# Approximate values from a learned model for materials that may not exist (not calculations)

Cr6HfTa5 (Immm, no. 71) / ML-r2SCAN meta-GGA / g(E_F) 0.93 per eV per atom
Cr3Cu2N (P4132) / ML-r2SCAN meta-GGA / g(E_F) 0.291 per eV per atom
AuIrPdZn3Zr3 (P-6, no. 174) / ML-r2SCAN meta-GGA / g(E_F) 0.522 per eV per atom
La2P4Pd3Zn (P-4m2, no. 115) / ML-r2SCAN meta-GGA / g(E_F) 0.289 per eV per atom
LaIr5P2 (Immm) / ML-r2SCAN meta-GGA / g(E_F) 0.424 per eV per atom
NbMn3Rh4 (P4/mmm) / ML-r2SCAN meta-GGA / g(E_F) 0.267 per eV per atom
AlBa2In6P (C2/m, no. 12) / ML-r2SCAN meta-GGA / g(E_F) 0.321 per eV per atom
Hf2In3 (Fdd2) / ML-r2SCAN meta-GGA / g(E_F) 0.447 per eV per atom
La9Mn3O2 (P-3m1, no. 164) / ML-r2SCAN meta-GGA / g(E_F) 0.85 per eV per atom
BiCuMgPd (F-43m, no. 216) / ML-r2SCAN meta-GGA / g(E_F) 0.247 per eV per atom
Ge3LaMoPt7Ru (P63/mmc, no. 194) / ML-r2SCAN meta-GGA / g(E_F) 0.515 per eV per atom
InPd4Y5 (P4/mmm, no. 123) / ML-r2SCAN meta-GGA / g(E_F) 0.581 per eV per atom
Al2Pt4Y3 (C2/m, no. 12) / ML-r2SCAN meta-GGA / g(E_F) 0.550 per eV per atom
C2S3Sn9 (P-3m1, no. 164) / ML-r2SCAN meta-GGA / g(E_F) 0.107 per eV per atom
GaMg4Ni3 (R-3m, no. 166) / ML-r2SCAN meta-GGA / g(E_F) 0.436 per eV per atom
Y3Zn3SnP2Ru3 (C2) / ML-r2SCAN meta-GGA / g(E_F) 0.460 per eV per atom